Learned estimates of DFT results for known or invented materials (not first-principles results):

4H-SiC with an amorphous PO₁.₂₉N₀.₁₄ overlayer by ML-r2SCAN with hybrid band edges (remark: a learned potential made the glass; this method failed a lab check) -> ΔEc (P₁O₁.₂₉N₀.₁₄ relative to 4H-SiC) 4.10 eV
NbCr₂/Si(001) Schottky junction, with interfacial Be by ML-r2SCAN -> interfacial energy γ 0.54 J/m^2